# Approximate values from a learned model for possibly hypothetical materials

[ML-r²SCAN+U] V₂SnO₇ (R3̄): ε_s = 8.5
[ML-r2SCAN meta-GGA] ZrY₂O₅ (C2/c): ε_s = 22.5
[ML-r²SCAN and r²SCAN+rVV10] kesterite-type InZn₂CuS₄: ε_s = 9.4
[ML-r2SCAN meta-GGA] ordered Zn₀.₅Mg₀.₅S (Pmn2₁): ε_s = 7.5
[ML-r²SCANh] TiScLuO₅ (R3): ε_s = 21.7
[ML-PBEsol+U] UAl₂O₆ (P31m): ε_s = 15.5
[ML-r²SCAN+U and HSE06] CaCr2O6 (C2/m): ε_s = 9.1
[ML-r²SCAN+rVV10, with PBEsol+U's ε∞] MgSb₂S₄ (R3̄m): ε_s = 74